Note: every value here is a machine-learned estimate of the named method's result; none was calculated or measured. Some random noise has been added.

If surrogate HSE06 hybrid DFT is used for the Hf_Si–Br_Ge complex in zinc-blende Si0.5Ge0.5 (long-range-ordered alloy), the resulting association energy for neutral defects (energy cost of separating the pair) is 2.1 eV.
In the surrogate r2SCAN meta-GGA description of an interstitial Pd atom sitting between the Sn film and the Si(110) surface (remark: an idealized interface), the segregation energy (dopant energy at the best interface site minus that inside the semiconductor) is about -1.96 eV.
Next is Y on B's site next to interstitial Ru in cubic BAs (F-43m), where surrogate HSE06 hybrid DFT puts the binding energy (energy cost of separating the pair) for neutral defects at about 2.0 eV.
Modelling the Cl–F complex (Cl_{i}–F_{i}) in diamond-cubic Ge (Fd-3m) with surrogate HSE06 hybrid DFT, one finds that the binding energy (positive if they attract) (between neutral defects) is 1.16 eV.
For sodium in an interstitial position complexed with silver in an interstitial position (Naᵢ–Agᵢ) in 2H-WSe₂ (P6₃/mmc), the complex binding energy for neutral defects (positive = bound) expected from surrogate HSE06 hybrid DFT is about 0.8 eV.
For a system consisting of In on a host lattice site sitting between the ReSi (relaxed from COD 4124670) film and the Si(111) surface (remark: an idealized interface), the surrogate r2SCAN meta-GGA minimum segregation energy (interface minus semiconductor interior, at the most favourable site) is -1.2 eV.
